Q: What does ML-r2SCAN+rVV10 give for Hf0.57Si0.43O1.17N0.55 glass (remark: a learned potential made the glass)?
A: The Young's modulus is 139 GPa.

Q: What does ML-r2SCAN+rVV10 give for orthorhombic Bi2SiO5(110) covered by tetragonal CaMoO4(112), fit 2 (remark: this method failed a lab check)?
A: The work of separation is 0.84 J/m².

Task: estimate the ML-r2SCAN with HSE06 band edges result for a bismuth-on-tin antisite (Bi_Sn) in Mg7Sn2Bi2 in Cmmm (remark: further charges may be stable).
Answer: transition level above valence band (+1/0) 0.42 eV

Task: estimate the ML-r2SCAN+rVV10 with HSE06 band edges result for Re(0001)/HfO2(110) (polar orthorhombic hafnia type).
Answer: electron barrier 2.58 eV

Task: estimate the ML-HSE06 + SOC result for In0.75Ga0.25As/In0.25Ga0.75As0.6875P0.3125 on GaAs(001) (remark: this method failed a lab check).
Answer: hole barrier from the first layer into the second 0.34 eV

Task: estimate the ML-r2SCAN+rVV10 result for Ag4ICl8 in C2/m.
Answer: estimated band gap 0.00 eV

Task: estimate the ML-HSE06, on the structure from r2SCAN+rVV10 result for TmBiTe3 in R-3m.
Answer: electronic permittivity in HSE06 12.3

Q: What does ML-r2SCAN+rVV10 give for the (111) surface of TeIn in P4/nmm?
A: The work function is 4.43 eV.

Task: estimate the ML-r²SCAN result for SrNb2O6 in C2/m.
Answer: electron effective mass 1.46 electron masses

Q: What does ML-r²SCAN give for TaNb3Zn8Fe3Ni in Amm2?
A: The plasma frequency is 2.10 eV.

Task: estimate the ML-r²SCAN result for a (010)-oriented surface of Ge2P2S2O13 in C2 (from the bulk band edges).
Answer: ionization energy 10.00 eV

Q: What does ML-r²SCAN give for Ca3Ac2Ag3VF18 in Pm?
A: The formation energy is -3.47 eV per atom.

Task: estimate the ML-HSE06 result for a carbon-for-oxygen substitution (C_O) in Tm3B5O12 in Pmna (remark: further charges may be stable; 4f levels left out).
Answer: transition level above valence band (+1/0) 2.58 eV

Task: estimate the ML-r2SCAN with HSE06 band edges result for the interface between TiAl and β-Ga2O3(100) (remark: this method failed a lab check).
Answer: electron barrier 0.01 eV

Q: What does ML-r²SCAN give for Mg3(YO3)2 in R-3c?
A: The electron effective mass is 0.57 electron masses.

Q: What does ML-r2SCAN+rVV10 give for SiO2–Ta2O5–In2O3 glass (59.2 mol% SiO2, 22.5 mol% Ta2O5, 18.3 mol% In2O3) (remark: a learned potential made the glass)?
A: The density is 5.23 g/cm³.

Task: estimate the ML model of a dielectric-dependent hybrid + SOC result for β-Al0.25In0.5Ga1.25O3/β-(AlxIn1−x)2O3 (x = 0.75) (substrate: β-Al0.25In0.5Ga1.25O3(010)) (remark: this method failed a lab check).
Answer: hole barrier from the first layer into the second 0.34 eV

Q: What does ML-r²SCAN give for CsAcS2 in P63/mmc?
A: The electron effective mass is 0.57 electron masses.

Q: What does ML-r2SCAN+rVV10 give for La2O3-Lu2O3 glass (molar ratio 95:5) (remark: a learned potential made the glass)?
A: The formation energy is -3.65 eV/atom.

Task: estimate the ML model of a dielectric-dependent hybrid + SOC result for NaTaO3/SrTixGe1−xO3 (x = 0.75) (substrate: Ba0.5Sr0.5TiO3(001)) (remark: this method failed a lab check).
Answer: electron barrier from the first layer into the second -0.23 eV

Task: estimate the ML-r2SCAN+rVV10 result for the (110) surface of Ra3(BO3)As in P4322.
Answer: ionization energy 2.33 eV

Task: estimate the ML-r²SCAN result for Ti3C2N in P4/nmm.
Answer: shear modulus 211 GPa

Q: What does ML-r²SCAN give for Ni in Ta at 600 K?
A: The free energy of segregation to grain boundaries is -1.31 eV.

Q: What does ML-r2SCAN with HSE06 band edges give for the interface between Ir2Si and N-terminated diamond(111) (remark: this method failed a lab check)?
A: The electron barrier is 1.43 eV.

Task: estimate the ML-r²SCAN result for the amorphous ZrO2/C3Cd interface (remark: a learned potential made the glass).
Answer: unrelaxed work of separation 1.22 J/m²

Q: What does ML-r²SCAN give for Li12W5O20(AsO4) in P1?
A: The shear modulus is 30.5 GPa.

Task: estimate the ML-r2SCAN+rVV10 result for CuAlCOCl4 in P-1.
Answer: formation energy -1.33 eV per atom

Q: What does ML-r²SCAN give for Ca4InZn3 in Pmm2?
A: The bulk modulus is 34.5 GPa.

Q: What does ML-r²SCAN give for Pm3TeO2 in P4/mmm?
A: The phonon-limited resistivity at 300 K is 56 μΩ cm.

Task: estimate the ML-r²SCAN result for the (11-20) surface of In12Co2GeB3 in P-3m1.
Answer: adsorption energy of O by r2SCAN -0.42 eV

Task: estimate the ML-r2SCAN on a learned potential's paths result for O migration by the interstitial mechanism in K5NpO6 in C2/m (path: the easiest).
Answer: migration barrier 1.10 eV

Q: What does ML-r²SCAN give for Hf6Mg4Cd5H2O22 in R-3m (300 K)?
A: The isotopically pure lattice thermal conductivity is 4.1 W/(m K).